Surrogate-model predictions

Compound & Space group & System & Method & Remark & Result \\
\hline
4H-silicon carbide & P6$_{3}$mc, #186 & Co interstitial next to the vanadium interstitial & ML-predicted HSE06 & shallow levels aren't counted & (3+/4+) transition level above the valence band 0.08 eV \\
alpha-Al2O3 & R-3c & Sn occupying one Al site adjacent to one Ca atom in place of a host Al atom & ML-predicted HSE06 & shallow levels aren't counted & +2/+1 level relative to the VBM 0.32 eV \\
monoclinic HfO2 & - & complex of Mo substituting for Hf and one K atom in an interstitial position at nearest-neighbour separation & surrogate HSE06 & - & energy released by the reaction Mo_Hf(+1) + K_i(+1) → Mo_Hf–K_i(+2) -0.06 eV \\
wurtzite AlN & P63mc & P on Al's site next to a vacancy of Al & estimated HSE06 & - & binding energy (positive if they attract) (Fermi level at mid-gap) 3.42 eV \\